ML-r2SCAN gives a ZrCaAs₂(2 1 0) slab (No. 141) a half the trace of the surface stress tensor (tensile positive) of 1.0 N/m.
ML-r2SCAN+rVV10 gives K3I2Cl (P3m1) a predicted E_gap with SO coupling of 3.9 eV.
ML-r2SCAN+U shifted to the HSE06 gap gives Au6As2O7 (Cmc21) a threshold energy for direct absorption of 10 per micrometer of 2.8 eV.
ML-r2SCAN gives a B₆Sb(10-11) slab (No. 166) a height of occupied surface states above the valence-band maximum (VBM) of 0.8 eV.
ML-r2SCAN+U gives MgTe₂OsO₈ (No. 119) a predicted E_gap with SO coupling of 0.3 eV.
ML-r2SCAN predicts that Cu₃PtNb₈ (No. 123) has an unscreened free-electron (Drude) plasma energy of 4.2 eV.
ML-r2SCAN gives KBaAs3O9 (P-6c2) a maximum e_33 over all directions of 0.1 C/m2.
ML-DD-r2SCANH with spin-orbit coupling predicts that Zr2Se3Te3 (Pm) has a bandgap difference (lowest direct − fundamental, DD-r2SCANH) of 0.11 eV.
ML-r2SCAN+rVV10 gives Rb4As2Cd3S10 (Cmc21) an energy separation between the two highest valence bands of 0.00 eV.
ML-HSE06 predicts that PaAsO5 (Cmce) has a predicted smallest direct gap of 4.4 eV.
ML-r2SCAN predicts that RhBaSi₃ (No. 217) has an interband ε_2 at 1.5 eV of 24.
ML-r2SCAN gives Yb2Ag6Y5 (I4/mmm) a reflectance at a wavelength of 650 nm of 56 %.
ML-r2SCAN shifted to the HSE06 gap predicts that ZrPuCsO₆ (No. 74) has a Δn at 589 nm of 0.08.
ML-r2SCAN gives La₅OC₄ (No. 71) a second-order elastic constant C66 of 38 GPa.
ML-r2SCAN+rVV10 predicts that MgInAlS4 (I-4) has a magnetization M of 0.00 μ_B/atom.
ML-r2SCAN gives TiCuSi₃ (No. 194) a lowest plasmon excitation energy of 19 eV.